Neural-network predictions (not calculations)

Task: estimate the ML model of a learned potential result for amorphous Sb26Se57Te17.
Answer: mass density (ρ) 5.2 g/cm^3

Task: estimate the ML-r2SCAN+rVV10 result for bilayer V2S3 (remark: this method failed a lab check).
Answer: work of separation W_sep 0.36 J/m2

Task: estimate the ML-DD-RSH-CAM result for a F dopant on a S site (FS) in tetragonal Cs1 Dy1 S4 in P4/nbm, #125 (remark: further charges may be stable; 4f levels left out).
Answer: trap level Et − Ev (+1/0) 0.6 eV

Task: estimate the ML-r2SCAN with HSE06's shift result for amorphous La0.75W0.22Si0.03O1.84 (remark: a learned potential made the glass; this method failed a lab check).
Answer: predicted band gap energy by the Tauc method 4.4 eV

Q: What does ML-r2SCAN+rVV10 give for the (110) surface of SnSi2Te6 in Ibam?
A: The VBM depth below vacuum is 5.2 eV.

Task: estimate the ML-r2SCAN+rVV10 result for Fr3CsK4H8 in P-1.
Answer: predicted Eg 2.7 eV

Task: estimate the ML-r2SCAN+rVV10 with HSE06 band edges result for the Cu3Au(111)/Li-terminated LiAlO2(101) interface.
Answer: n-type SBH 3.0 eV

Task: estimate the ML-r2SCAN0 result for monoclinic Ge22 O48 Pd1 Sn1 in C2/m, #12.
Answer: E_f -1.8 eV per atom

Q: What does ML-r2SCAN+rVV10 with HSE06 band edges give for the NaLuS2(0001) [R-3m]/NaAlF4(010) [Cmcm] interface?
A: The valence band lineup (NaLuS2 measured from NaAlF4) is 5.4 eV.

Task: estimate the ML-r2SCAN meta-GGA result for the (100) surface of La3NpO7 in P-1.
Answer: VBM depth below vacuum 3.3 eV

Q: What does ML-r2SCAN+rVV10 give for Gd2BiO2(001) [I4/mmm]/InN(10-10) [P63mc] (remark: this method failed a lab check)?
A: The W_sep is 2.7 J/m2.

Task: estimate the ML-r2SCAN meta-GGA result for the interchange of one Pd atom and one Te atom in tetragonal Pd8 Te1 in I4/mmm, #139 (charge: 0).
Answer: total energy change on exchanging the positions of two nearby atoms 1.1 eV